ML-r²SCAN+rVV10 gives Fd-3m ZrMo2(110) on R-3m RbSmS2(10-14) (remark: this method failed a lab check) a work of separation of 1.6 J/m².
ML-r²SCAN gives Zr<sub>3</sub>Rh (P3m1, #156) (remark: without LO-TO splitting) a top optical phonon of 204 cm⁻¹.